Estimates, from a fitted model

# ML-estimated high-frequency dielectric constant; ML-estimated Debye temperature [K]; ML-estimated compression modulus [GPa]; ML-estimated melting point [K]
MgMnLa2O6, 4.9, 465, 150, 2200
Eu3.94Sc0.06Br6O, 3.5, 174, 33.9, 1100
K2TeSe3, 5.4, 147, 13.4, 720
AlLaCaP2O5, 4.2, 461, 88, 1700
RuSb3, 24, 269, 103, 1300
K0.85Cs0.15F, 1.9, 291, 30.8, 1100
Pb1.83Mg0.21Nb1.79O6.39, 5.7, 304, 88, 1400
FeGdSrO4, 4.8, 430, 140, 2000
Rb4P2O7, 2.3, 254, 32.4, 1100
diholmium triselenide, 6.8, 228, 60, 1900
lithium aluminum disulfide, 4.0, 420, 50, 1500
Y2Se2O, 6.2, 290, 82, 1900
KLi0.94Na0.06CrO4, 3.0, 323, 28.6, 940
B6Ba3Cr2NiS16, 5.2, 282, 38.4, 1300
SnAlLi, 15, 373, 47.5, 970
Sn0.95Zr0.05O2, 4.0, 551, 209, 2100